Read every value below as a machine-learned estimate of what the stated method would give, not as a calculation or measurement. Some random noise has been added.

With the ML-HSE06 functional, the binding energy (cost of moving the two defects far apart, all species neutral) for an interstitial Ru atom next to the Fe_Si substitutional defect in SiGe (F-43m) works out to about 2.1 eV.
In ML-HSE06, the pair binding strength (energy by which the neutral pair lies below its separate neutral constituents) associated with the first-neighbour pair formed by a single Co atom replacing Ge and one Ta atom in an interstitial position in SiGe (F-43m) is 2.14 eV.
ML-HSE06 predicts the binding energy of the added interstitial for the Co interstitial held at a monovacancy with two In substituted in its first shell in silicon (remark: all defects neutral) to be 2.2 eV.
For the total binding energy (fully separated minus clustered, neutral charge states throughout) of the ZnC3V cluster in silicon, ML-HSE06 yields about 3.3 eV.
The ML-HSE06 data give the defect binding energy (pair and separate parts all uncharged, positive means bound) for Mg at a site normally held by Ge and As at a site normally held by Ge side by side in germanium as about 2.1 eV.
Density functional theory with ML-HSE06 puts the pair stabilization energy (energy saved by combining two neutral defects into a neutral complex) for a complex of the Te-on-Si substitution and a single Mn atom replacing Si at nearest-neighbour separation in Si at 2.3 eV.
For a monovacancy with one Mg and three C substituted in its first shell in Si (Fd-3m) (remark: all defects neutral), the cumulative binding energy at the ML-HSE06 level of theory is 4.3 eV.
Property: incremental binding energy (separate cluster and interstitial minus the combined complex, all neutral); system: Cr at an interstitial site held at a monovacancy with one Se substituted in its first shell in Si; ML-HSE06 value: 2.8 eV.
System: the nearest-neighbour pair of interstitial Au and Hf substituting for Ge in germanium; functional: ML-HSE06; pair dissociation energy (energy needed to split the neutral pair into isolated neutral defects): 2.35 eV.
If you need the pair dissociation energy (energy needed to split the neutral pair into isolated neutral defects) for SiGe, ordered as zinc blende (the real alloy is random) containing a single Au atom replacing Si and substitutional Ca on the Si site as nearest neighbours, ML-HSE06 gives 0.85 eV.
